Estimated by a model fitted to DFT

PrCd(110)/CaSe(100) stack by surrogate r²SCAN+rVV10 (remark: this method failed a lab check: work of separation) -> interfacial work of separation 0.69 J m⁻²
BaSiO3(001)/Sr3P2O8(0001) stack by surrogate r²SCAN+rVV10 -> interfacial work of separation 1 J m⁻²
Ni(110)/NiAs(10-11) stack by surrogate r²SCAN+rVV10 -> interfacial work of separation 3.86 J m⁻²
Pt(111) on fluorite-type NiSi2(110) by surrogate r²SCAN+rVV10 (remark: this method has passed no lab check, and failed one on pairs that react) -> interfacial work of separation 4.19 J m⁻²
Co2FeAl(100)/LaOF(001) stack by surrogate r²SCAN+rVV10 (remark: this method failed a lab check: work of separation) -> interfacial work of separation 1.14 J m⁻²
Ru5Si3(010)/NdZn(100) stack by surrogate r²SCAN+rVV10 -> interfacial work of separation 3.72 J m⁻²
BeTe(110)/Ta2O5(110) stack by surrogate r²SCAN+rVV10 -> interfacial work of separation 0.46 J m⁻²
P-6m2 GaSe(0001) on R-3m Al4C3(0001) by surrogate r²SCAN+rVV10 -> interfacial work of separation 0.32 J m⁻²
Fm-3m ErSb(100) on Fd-3m LaNi2(110) by surrogate r²SCAN+rVV10 -> interfacial work of separation 1.91 J m⁻²
Al(111)/MgSe(100) stack by surrogate r²SCAN+rVV10 (remark: this method failed a lab check: work of separation) -> interfacial work of separation 0.42 J m⁻²
NbRh3(111)/InSe(0001) (P63/mmc) stack by surrogate r²SCAN+rVV10 (remark: this method failed a lab check: work of separation) -> interfacial work of separation 1.26 J m⁻²
Cu3Au(110)/ZrSi2(010) stack by surrogate r²SCAN+rVV10 -> interfacial work of separation 3.66 J m⁻²
PtF4(010)/NaCl(100) stack by surrogate r²SCAN+rVV10 -> interfacial work of separation 0.39 J m⁻²
R-3m Bi4Se3(0001) on I4/mcm Mo2B(101) by surrogate r²SCAN+rVV10 -> interfacial work of separation 2.23 J m⁻²
Ni3B(010)/CaMg2As2(10-11) stack by surrogate r²SCAN+rVV10 (remark: this method failed a lab check: work of separation) -> interfacial work of separation 2.27 J m⁻²
Na2Te(111)/Th3N4(0001) stack by surrogate r²SCAN+rVV10 -> interfacial work of separation 0.39 J m⁻²
HfO2(010) (Pbca)/Si2N2O(110) stack by surrogate r²SCAN+rVV10 -> interfacial work of separation 3.04 J m⁻²
DyH2(111)/YB6(111) stack by surrogate r²SCAN+rVV10 -> interfacial work of separation 1.7 J m⁻²
NbP(001)/monoclinic BiVO4(110) stack by surrogate r²SCAN+rVV10 (remark: this method failed a lab check: work of separation) -> interfacial work of separation 2.7 J m⁻²
P21/m Ir4Si5(001) on P63/mmc Zn(0001) by surrogate r²SCAN+rVV10 -> interfacial work of separation 2.26 J m⁻²
PtGe2(110)/Ge3N4(10-10) stack by surrogate r²SCAN+rVV10 (remark: this method failed a lab check: work of separation) -> interfacial work of separation 2.98 J m⁻²
Ir(111) on TiAl-terminated antiperovskite-type Ti3AlN(001) by surrogate r²SCAN+rVV10 (remark: this method has passed no lab check, and failed one on pairs that react) -> interfacial work of separation 5.02 J m⁻²
MgV2O6(001)/CeO2(111) stack by surrogate r²SCAN+rVV10 -> interfacial work of separation 0.72 J m⁻²
PdCoO2(0001)/Sn(100) stack by surrogate r²SCAN+rVV10 -> interfacial work of separation 3.79 J m⁻²
TiN(100)/FePd(001) stack by surrogate r²SCAN+rVV10 -> interfacial work of separation 3.76 J m⁻²
Fe(100)/Ta3B2(100) stack by surrogate r²SCAN+rVV10 -> interfacial work of separation 4.79 J m⁻²
LaPd3(110)/LaYO3(110) stack by surrogate r²SCAN+rVV10 (remark: this method failed a lab check: work of separation) -> interfacial work of separation 1.44 J m⁻²
DyH2(111)/trigonal SiO2(10-10) stack by surrogate r²SCAN+rVV10 (remark: this method failed a lab check: work of separation) -> interfacial work of separation 2.73 J m⁻²
Cd(0001)/YB2(10-10) stack by surrogate r²SCAN+rVV10 -> interfacial work of separation 1.94 J m⁻²
LaInO3(001)/SiB3(010) stack by surrogate r²SCAN+rVV10 -> interfacial work of separation 2.15 J m⁻²
Al(100)/BiF3(101) stack by surrogate r²SCAN+rVV10 (remark: this method failed a lab check: work of separation) -> interfacial work of separation 1.07 J m⁻²
Zr2Si(211)/V(100) stack by surrogate r²SCAN+rVV10 -> interfacial work of separation 3.83 J m⁻²